# A fitted model's guesses for possibly hypothetical materials (not first-principles results)

- 1L-SnS2 in contact with TaN(110): ML-r²SCAN+rVV10 Wad (unrelaxed) 6.6 J m⁻²
- 1L-PbI2 in contact with Ti(0001): ML-r²SCAN+rVV10 Wad (unrelaxed) 3.1 J m⁻²
- 1L-MoSSe (S side down) in contact with Pb(111): ML-r²SCAN+rVV10 Wad (unrelaxed) 0.5 J m⁻²
- monolayer ZrS2 on Ir(100): ML-r²SCAN+rVV10 Wad (unrelaxed) 2.3 J m⁻²
- monolayer PdS2 on Ta2Se: ML-r²SCAN+rVV10 Wad (unrelaxed) 0.3 J m⁻²
- 1L-GaS in contact with Pd(111): ML-r²SCAN+rVV10 Wad (unrelaxed) 1.2 J m⁻²
- 1L-antimonene in contact with Pb(110): ML-r²SCAN+rVV10 Wad (unrelaxed) 0.4 J m⁻²
- 1L-SnSe in contact with ZrSiS: ML-r²SCAN+rVV10 Wad (unrelaxed) 0.4 J m⁻²
- 1L-SnO in contact with Td-MoTe2: ML-r²SCAN+rVV10 Wad (unrelaxed) 0.2 J m⁻²
- 1L-SnSe2 in contact with Ir(100): ML-r²SCAN+rVV10 Wad (unrelaxed) 4.8 J m⁻²
- monolayer SnS on ZrSiTe: ML-r²SCAN+rVV10 Wad (unrelaxed) 0.3 J m⁻²
- 1L-HfSe2 in contact with TaN(110): ML-r²SCAN+rVV10 Wad (unrelaxed) 1.6 J m⁻²
- 1L-Bi2Se3 in contact with Ag(111): ML-r²SCAN+rVV10 Wad (unrelaxed) 0.8 J m⁻²
- 1L-ZrNCl in contact with Pb(100): ML-r²SCAN+rVV10 Wad (unrelaxed) 0.3 J m⁻²
- 1L-GeSe in contact with Ti(0001): ML-r²SCAN+rVV10 Wad (unrelaxed) 5.0 J m⁻²
- monolayer ZrS2 on Co(10-10): ML-r²SCAN+rVV10 Wad (unrelaxed) 1.8 J m⁻²